ML estimates

With ML-r2SCAN, we obtain for AgCuS (space group Pnma) (remark: without LO-TO splitting) a top zone-centre optical mode of 343 cm^-1.

With ML-r2SCAN, we obtain for Cr₂Mo₃O₁₂ (space group R3̄) (remark: without LO-TO splitting) a top zone-centre optical mode of 1002 cm^-1.

With ML-r2SCAN, we obtain for Rb₂Sn₂O₃ (space group R3̄m) (remark: without LO-TO splitting) a top zone-centre optical mode of 675 cm^-1.

With ML-r2SCAN, we obtain for Sr₃Si₁₂Ni₆Ir (space group Pnma) (remark: without LO-TO splitting) a top zone-centre optical mode of 437 cm^-1.

Calculations on Cs₄Li₂MnFe₃F₁₇ (space group I222) with ML-r2SCAN+U (remark: without LO-TO splitting) yield a top zone-centre optical mode of 590 cm^-1.

Calculations on CH₅FO₄PSc (space group P2₁2₁2₁) with ML-r2SCAN+rVV10 (remark: without LO-TO splitting) yield a top zone-centre optical mode of 3550 cm^-1.

Calculations on Na₃DyEr₃AgTe₈ (space group P2₁2₁2₁) with ML-r2SCANh (remark: without LO-TO splitting) yield a top zone-centre optical mode of 178 cm^-1.

With ML-HSE06+D3, we obtain for AuSiTe2 (space group I-42d) (remark: without LO-TO splitting) a top zone-centre optical mode of 385 cm^-1.

Calculations on HfOSe (space group P2₁3) with ML-r2SCAN (remark: without LO-TO splitting) yield a top zone-centre optical mode of 552 cm^-1.

Calculations on Li₂AcPrO₄ (space group R3̄c) with ML-r2SCAN (remark: without LO-TO splitting) yield a top zone-centre optical mode of 608 cm^-1.

With ML-r2SCAN, we obtain for InRhVO6 (space group P21) (remark: without LO-TO splitting) a top zone-centre optical mode of 773 cm^-1.

With ML-r2SCAN, we obtain for Mn2TlF8 (space group C2/m) (remark: without LO-TO splitting) a top zone-centre optical mode of 564 cm^-1.

Calculations on V₅CoAgPO₁₀ (space group R3m) with ML-r2SCAN+U (remark: without LO-TO splitting) yield a top zone-centre optical mode of 823 cm^-1.

With ML-r2SCAN, we obtain for NaInS₂ (space group I4̄2d) (remark: without LO-TO splitting) a top zone-centre optical mode of 320 cm^-1.

Calculations on SiGeSO7 (space group P21/c) with ML-r2SCAN+rVV10 (remark: without LO-TO splitting) yield a top zone-centre optical mode of 1297 cm^-1.

Calculations on Mn₃Co₂Ge₃ (space group P6₃/mcm) with ML-r2SCAN (remark: without LO-TO splitting) yield a top zone-centre optical mode of 310 cm^-1.

Calculations on SiTe₂ (space group I4̄2d) with ML-r2SCAN+rVV10 (remark: without LO-TO splitting) yield a top zone-centre optical mode of 390 cm^-1.

With ML-r2SCAN+U+rVV10, we obtain for Sr2MnNbO6 (space group P21) (remark: without LO-TO splitting) a top zone-centre optical mode of 819 cm^-1.

With ML-r2SCAN, we obtain for Mg₂ReH₅ (space group P4/nmm) (remark: without LO-TO splitting) a top zone-centre optical mode of 2067 cm^-1.

Calculations on Cs3OCl (space group Pm-3m) with ML-r2SCAN (remark: without LO-TO splitting) yield a top zone-centre optical mode of 205 cm^-1.

Calculations on NdB₃N₄ (space group P6̄2c) with ML-r2SCAN (remark: without LO-TO splitting) yield a top zone-centre optical mode of 1408 cm^-1.

With ML-r2SCAN, we obtain for Mg₂ScAlO₅ (space group R3) (remark: without LO-TO splitting) a top zone-centre optical mode of 711 cm^-1.

With ML-r2SCAN, we obtain for Ag₂AsPO₆ (space group Pca2₁) (remark: without LO-TO splitting) a top zone-centre optical mode of 1090 cm^-1.

Calculations on Na₂ZnCd₂GeO₆ (space group R3̄) with ML-r2SCAN (remark: without LO-TO splitting) yield a top zone-centre optical mode of 602 cm^-1.

Calculations on RbBaUS4 (space group I4mm) with ML-r2SCAN+rVV10 (remark: without LO-TO splitting) yield a top zone-centre optical mode of 355 cm^-1.

Calculations on Zr₃RuS₆ (space group R3̄) with ML-r2SCAN (remark: without LO-TO splitting) yield a top zone-centre optical mode of 368 cm^-1.

With ML-r2SCANh, we obtain for GaAl₂As₃ (space group Imm2) (remark: without LO-TO splitting) a top zone-centre optical mode of 374 cm^-1.

With ML-r2SCAN+rVV10, we obtain for Sm₃Pd₃Bi₄ (space group I4̄3d) (remark: without LO-TO splitting) a top zone-centre optical mode of 151 cm^-1.

With ML-r2SCAN, we obtain for LaAgBeP₂ (space group P3m1) (remark: without LO-TO splitting) a top zone-centre optical mode of 439 cm^-1.

With ML-r2SCAN, we obtain for Al3Nb2N6 (space group I4/mmm) (remark: without LO-TO splitting) a top zone-centre optical mode of 812 cm^-1.

With ML-HSE06, we obtain for KSbOSe (space group Cc) (remark: without LO-TO splitting) a top zone-centre optical mode of 637 cm^-1.

Calculations on Ga₂Bi₂Cl₃F₉ (space group Pmc2₁) with ML-r2SCAN (remark: without LO-TO splitting) yield a top zone-centre optical mode of 602 cm^-1.